Task: estimate the ML-r²SCAN with HSE06 band edges result for an Y dopant on a Ca site in Ca₂BeO₃ (space group Cmc2₁, #36) (growth conditions giving the lowest defect formation energy) (remark: further charges may be stable).
Answer: formation energy with Fermi level in mid gap -0.92 eV

Task: estimate the ML-r²SCAN result for Sr₄Al₆O₁₂Te (space group I4̄3m, #217).
Answer: static dielectric constant 9.4

Task: estimate the ML-r²SCAN result for SrCu9Tl4 (space group I4/mcm).
Answer: predicted band gap 0.00 eV

Q: What does ML-r²SCAN give for Al10Co2Cu3Ni2Rh3 (space group P1)?
A: The shear modulus is 85 GPa.